According to ML-r2SCAN, Ba3Y2Pt [Immm] has a shear modulus of 9.3 GPa.

At the ML-r2SCAN level, monoclinic CsAlCr2O8 [C2/m] shows a shear modulus of 24.3 GPa.

At the ML-r2SCAN+U level, NiAu3O6 [C2/c] shows a shear modulus of 33.3 GPa.

According to ML-r2SCAN+rVV10, TaGa10FeTe16 [P-1] has a shear modulus of 15.6 GPa.